Neural-network predictions

Task: estimate the ML-r²SCAN+rVV10 result for HfTe8 (R-3, rhombohedral).
Answer: bulk modulus 23 GPa